Approximate values from a learned model for materials that may not exist.

Compound; Space group; Case; Theory; Remark; Result
AgBr5CsY; C2/c, monoclinic; -; ML-r2SCAN+rVV10; -; modulus of elasticity in shear 6.0 GPa
sillenite-type Bi12GeO20; -; hydrogen interstitial (H_i); an ML model of the study of a defect (r2SCAN, against HSE06's band edges); further charges may be stable; defect formation energy for a midgap Fermi level, minimized over the allowed atomic chemical potentials 0.27 eV
OSbZr3; Cmcm, orthorhombic; -; ML-DFT-r2SCAN; -; compression modulus 141 GPa
GaSbO4; Imma; -; ML-DFT-HSE06; -; predicted energy band gap 3.31 eV
P-6m2 MoP(10-11) on P4/nmm BaHfN2(001); -; -; ML-r2SCAN+rVV10 with HSE06 band edges; this method failed a lab check; E_c − E_F at the interface 0.54 eV
β-Al0.75Ga1.25O3/β-AlGaO3 heterostructure (substrate: β-Al0.5In0.25Ga1.25O3(−201)); -; -; an ML model of a dielectric-dependent hybrid+SOC; this method failed a lab check; band offset VBM(β-Al0.75Ga1.25O3) − VBM(β-AlGaO3) 0.07 eV
amorphous aluminum silicon hafnium oxynitride (Si/(Al+Si+Hf) = 0.41, Hf/(Al+Si+Hf) = 0.11, N/(N+O) = 0.5); -; -; ML-DFT-r2SCAN; a learned potential made the glass; low-frequency dielectric constant 9.9
BaBrCl2Cs2I; I4mm, tetragonal; -; ML-DFT-HSE06; -; predicted energy band gap 5.26 eV
BaIrSn2; Cmcm; -; ML-r2SCAN+rVV10; -; ΔH_f -0.61 eV/atom
Sc2Al4Zn45CuPd4; Pmma; -; ML-DFT-HSE06; -; predicted energy band gap 0.00 eV
amorphous La0.65Nb0.35O1.85; -; -; ML-r2SCAN+rVV10; a learned potential made the glass; material density 5.78 g/cm^3
amorphous Ga0.02Sb0.24Se0.74; -; -; ML-r2SCAN+D3; a learned potential made the glass; formation energy -0.08 eV/atom